ML-r2SCAN gives La₄NbZn in C2/m, monoclinic a states at the Fermi level of 1.0 per eV per atom.

ML-r2SCAN predicts that Pd₃Co₂IrY₃ in P6̄2m, hexagonal has a states at the Fermi level of 0.42 per eV per atom.

ML-r2SCAN predicts that SePt₃Zn₄ in R3̄m, rhombohedral has a states at the Fermi level of 0.30 per eV per atom.

ML-r2SCAN predicts that Cr3Ti in Pm-3n has a states at the Fermi level of 0.61 per eV per atom.

ML-r2SCAN gives BaMg₅ in Cmmm, orthorhombic a states at the Fermi level of 0.58 per eV per atom.

ML-r2SCAN gives PdRh₂Zn in Fm3̄m, cubic a states at the Fermi level of 1.1 per eV per atom.

ML-r2SCAN gives ZnSnBi₂ in I4̄2d, tetragonal a states at the Fermi level of 0.046 per eV per atom.

ML-r2SCAN gives Mn₂MoAl in P4/mmm, tetragonal a states at the Fermi level of 0.48 per eV per atom.

ML-r2SCAN predicts that Ag3GaAl3 in C2/m has a states at the Fermi level of 0.28 per eV per atom.

ML-r2SCAN predicts that Fe₂₁B₈Mo₇Pt₁₂ in P6₃/mmc, hexagonal has a states at the Fermi level of 0.53 per eV per atom.

ML-r2SCAN predicts that BaIrPd₂Ga₄ in R3̄m, rhombohedral has a states at the Fermi level of 0.44 per eV per atom.

ML-r2SCAN gives Sc2AgIn6 in P6/mmm a states at the Fermi level of 0.45 per eV per atom.